Estimates, from a fitted model

Columns: ML-estimated band-gap energy [electron volts]; ML-estimated Debye characteristic temperature [K]; ML-estimated enthalpy of formation from the elements [eV/atom]; ML-estimated thermal conductivity k [W m⁻¹ K⁻¹]
Cs2RbNbS4 is 3.20, 147, -1.43, 0.73
Sc1.1Al0.9NiO4 is 3.45, 623, -2.99, 6.0
CuAsSeO is 1.30, 277, -0.60, 1.34
DySeClO3 is 4.84, 250, -2.28, 2.22
Cs2I6Os is 1.15, 91.0, -0.83, 0.52
Cs2AgBi0.6Sb0.4Br6 is 2.15, 138, -1.24, 0.333
K2TePbI6 is 1.54, 111, -0.87, 0.319
RbOs2Sb6 is 0.06, 203, -0.14, 3.73